# Output of a DFT surrogate for possibly hypothetical materials

At the ML-HSE06 level, TlRh5S8 (space group P-1) shows an electronic dielectric constant of 13.7.
According to ML-HSE06, on the structure from r²SCAN, HfMg4N4 (space group P-3) has a high-frequency dielectric constant (HSE06) of 5.14.
At the ML-HSE06 level, AlFeLa3S7 (space group P6_3) shows an electronic dielectric constant of 5.97.
At the ML-HSE06 level, As2Ga2Li8S3 (space group P1) shows an electronic dielectric constant of 5.98.
According to ML-r²SCAN, C6H8GdNO9S (space group P-1) has an electronic dielectric constant of 2.81.
According to ML-r²SCAN and r²SCAN+rVV10, As2Bi6S9SnZr (space group P-1) has an electronic dielectric constant of 15.8.
At the ML-HSE06 level, zinc tetraphosphide (ZnP4) (space group P2_1/c) shows an electronic dielectric constant of 11.0.
At the ML-HSE06 level, platinum disulfide (PtS2) (space group R-3m) shows an electronic dielectric constant of 10.1.
At the ML-HSE06 level, Co2IPSe4 (space group P2_1/m) shows an electronic dielectric constant of 8.01.
According to ML-HSE06, Sr2GaSbO6 (space group I4/m) has an electronic dielectric constant of 3.80.
According to ML-HSE06, Fr3CsTiO4 (space group P1) has an electronic dielectric constant of 3.11.
According to ML-r²SCANh, beryllium silicon nitride (BeSiN2) (space group I-42d) has an electronic dielectric constant of 4.22.